Estimated by a model fitted to DFT

CrB4(101) grown on CaZrO3(010) was studied in surrogate r2SCAN+rVV10 (remark: this method failed a lab check: work of separation), where its work of separation equals 1.74 J/m². Within surrogate r2SCAN+rVV10, NaI(100) grown on PtO2(010) is found to have a work of separation of 0.75 J/m². Co2Si(001) grown on TiSi2(111) (Fddd) was studied in surrogate r2SCAN+rVV10, where its work of separation equals 3.82 J/m². Er(10-10) grown on Tm2O2S(01-11) was studied in surrogate r2SCAN+rVV10 (remark: this method failed a lab check: work of separation), where its work of separation equals 2.3 J/m². Mo2B(001) grown on YGe(111) was studied in surrogate r2SCAN+rVV10, where its work of separation equals 3.47 J/m². Within surrogate r2SCAN+rVV10, C2/m CoGe(110) on Im-3m Cr(100) is found to have a work of separation of 3.99 J/m². Pt(111) on YAlO3(100) (orthorhombic perovskite structure) was studied in surrogate r2SCAN+rVV10 (remark: this method failed a lab check: a work of adhesion's change between two substrates), where its work of separation equals 1.41 J/m². TaN(11-20) (P-6m2) grown on TiAl(001) was studied in surrogate r2SCAN+rVV10, where its work of separation equals 4.87 J/m². Within surrogate r2SCAN+rVV10, MoSi2(001) grown on Cu2GeTe3(010) is found to have a work of separation of 1.14 J/m². Within surrogate r2SCAN+rVV10, K(111) grown on LiO(10-10) (remark: this method failed a lab check: work of separation) is found to have a work of separation of 1.32 J/m². Within surrogate r2SCAN+rVV10, Sr2Ru3O10(10-1) grown on BaMoO3(100) is found to have a work of separation of 3.02 J/m². ZrTe(10-10) grown on KZnF3(110) was studied in surrogate r2SCAN+rVV10 (remark: this method failed a lab check: work of separation), where its work of separation equals 0.55 J/m². SiSe2(010) grown on ZnCr2O4(100) was studied in surrogate r2SCAN+rVV10, where its work of separation equals 0.73 J/m². Within surrogate r2SCAN+rVV10, P6/mmm MgB2(0001) on P2/c GdTaO4(001) (remark: this method failed a lab check: work of separation) is found to have a work of separation of 1.42 J/m². Pnma CsPbBr3(010) on Pa-3 PtP2(110) was studied in surrogate r2SCAN+rVV10, where its work of separation equals 0.6 J/m². Within surrogate r2SCAN+rVV10, CoAl(111) grown on PtSb(10-10) is found to have a work of separation of 2.71 J/m².